compound, symmetry, theory, imaginary part of the dielectric constant due to interband transitions at 0.75 eV
Sn3Zr, "R-3m, no. 166", ML-DFT-r2SCAN, 56
La2Au4SnSi3, P-4m2, ML-DFT-r2SCAN, 33.9
Fe12Cu7Mg2, "P1, no. 1", ML-DFT-r2SCAN, 54
LaCdNi, "Pnma, no. 62", ML-DFT-r2SCAN, 46.3
Pt12Mn4B, "Im-3m, no. 229", ML-DFT-r2SCAN, 47.2
Er6MoP22Pt36, "P-6, no. 174", ML-DFT-r2SCAN, 39.5
Mg2ZrV3Fe4Mo2, Cmcm, ML-DFT-r2SCAN, 58
Ga2Ba2Si3, "Cmcm, no. 63", ML-DFT-r2SCAN, 39.3
GaAlMg3, "P21/m, no. 11", ML-DFT-r2SCAN, 99
Cr4TaTi3, "P4/mmm, no. 123", ML-DFT-r2SCAN, 31.7
Cr5B, Pmmn, ML-DFT-r2SCAN, 29.6
AgIn2Al2Mg7Ca, "Cm, no. 8", ML-DFT-r2SCAN, 71
Ag6CuTiScLi5, "P-1, no. 2", ML-DFT-r2SCAN, 57
Al3PtNb12, "Pmmm, no. 47", ML-DFT-r2SCAN, 75
Pd3Sb, "Fm-3m, no. 225", ML-DFT-r2SCAN, 18.3
Sn2Rh3Sc, "P63/mmc, no. 194", ML-DFT-r2SCAN, 32.0
LaS2, "P4/nmm, no. 129", ML-DFT-r2SCAN, 0.508
Rh7Au2Ca3, "R-3m, no. 166", ML-DFT-r2SCAN, 68
La2CuAu3As4, P-4m2, ML-DFT-r2SCAN, 26.7
Ni12Fe12La4As7P7, "P-3m1, no. 164", ML-r2SCAN+rVV10, 38.4
Ni16In3Sc3Ca6O35, "P-6m2, no. 187", ML-DFT-r2SCAN, 5.6
AgNb3, "Cmmm, no. 65", ML-DFT-r2SCAN, 68
Fe2Ga3Ti6BC3, "R-3m, no. 166", ML-DFT-r2SCAN, 35.7
Rh2Sn3In3Al15Ba18, "Amm2, no. 38", ML-DFT-r2SCAN, 22.7